Values estimated by a neural network for possibly hypothetical materials (not first-principles results).

Sr21Nd6Ge26 [I4/mmm] by ML-r²SCAN -> Young's modulus E 80 GPa
MgGeAs2(001) grown on CdP2(100) by ML-r2SCAN+rVV10 -> potential step due to the interface dipole 0.6 eV
CrAs2 [P-1] by ML-r²SCAN -> volume 18 A^3/atom
tetragonal MnFeMoRh14 [P4/mmm] by ML-r²SCAN -> absorption cross section per particle volume (C_abs/V) for a small sphere immersed in water, 400 to 700 nm 6.8 μm²/μm³